Estimates, from a fitted model

ML-estimated bulk modulus [GPa]:
La0.8Gd1.2SrAl2O7 | 165
OsSb | 164
Fe3Sb | 105
MnFe2 | 135
Mg2FeF6 | 99
Sc2Mo2O7 | 188
K3As0.94Si0.06 | 15.0
TiNbAlN | 187
SrH4SeO6 | 36.3
Er2Ga2PtS8 | 63
MgO2 (magnesium peroxide) | 151
Ni2W3N | 372
Yb2NiTiO6 | 178
CaReH9 | 29.4
TeIO | 23.1
As4H4S6IN | 15.8